Estimates, from a fitted model

# ML-estimated band gap [electronvolts]; ML-estimated thermal conductivity [W/(m K)]; ML-estimated formation enthalpy [eV/atom]; ML-estimated CTE [10⁻⁶ K⁻¹]; ML-estimated bulk modulus K [GPa]
ErSeCl | 3.1, 3.17, -2.31, 14.0, 31.2
GeTe0.3Se0.7 | 0.70, 0.90, -0.26, 14.4, 37.4
Si2AgSb3 | 0.62, 2.86, 0.05, 7.8, 60
Ag₅Zn₃Te₆Bi₇O₁₀ | 0.67, 0.74, -0.80, 17.0, 64
HfS₁.₅Se₁.₅ | 1.5, 3.79, -1.37, 11.7, 47.6
TmLiS₂ | 3.6, 3.18, -2.10, 16.5, 54
Zr3TeCu3S3I7 | 1.1, 0.88, -1.01, 17.2, 25.2
HgB₂O₄ | 4.1, 4.48, -2.06, 10.7, 110
RbTl2BiS3 | 1.4, 0.402, -0.60, 22.2, 19.1
NaYTe2 | 2.3, 1.98, -1.52, 19.2, 30.9
AlTlO₃ | 2.8, 5.9, -2.08, 7.1, 202
Fe₂Sr₃O₅I₂ | 1.8, 3.30, -2.34, 14.7, 66
Ba₀.₄₇Sr₁.₅₃ZnMoO₆ | 2.7, 2.10, -2.60, 11.8, 131
SnMgP₂ | 1.9, 7.8, -0.42, 4.6, 63
KVTe₀.₉₆Mo₀.₀₄O₅ | 2.7, 1.35, -1.97, 19.1, 35.5
MgBiSeO | 1.1, 2.17, -1.41, 16.7, 66
Ba₃Sn₂K₂S₈ | 2.9, 0.87, -1.57, 18.9, 25.0
PrCIN₂ | 3.2, 1.94, -1.05, 17.5, 52
Eu₃Sb₄S₈.₉₄Se₀.₀₆ | 1.3, 0.94, -1.12, 14.0, 38.4
Pb₃Na₂C₃O₉F₂ | 4.3, 0.97, -1.76, 23.0, 57
ZnSmPSe | 1.6, 2.30, -1.36, 11.0, 69
Zn₀.₉Mn₀.₁Ga₂S₄ [I-42m, #121] | 3.4, 4.70, -0.97, 7.9, 56
Ga₈Ni₄C₁₅ | 1.3, 16.8, 0.18, 10.7, 116
V₀.₃SbI₀.₇O₄ | 2.7, 2.57, -1.37, 11.6, 53
Hg2NaCu3S5 | 1.1, 0.77, -0.40, 15.0, 53
DyPbBrO2 | 3.5, 1.39, -2.46, 12.6, 55
HgCr₂S₃.₈₄O₀.₁₆ | 1.4, 2.16, -0.78, 7.6, 94
Li₂In₄Sb₇ | 0.50, 3.68, -0.25, 14.1, 37.5
Al₃GdSr₄O₁₀ | 6.0, 1.60, -3.43, 8.8, 110
Ge₁.₀₁Se₀.₀₈Te₀.₉₂ | 0.65, 1.32, -0.21, 15.1, 36.3
Mg2Si2Sb3As [C2] | 1.4, 5.8, -0.21, 5.1, 55
MgGdO₃ | 5.3, 5.4, -3.28, 10.9, 147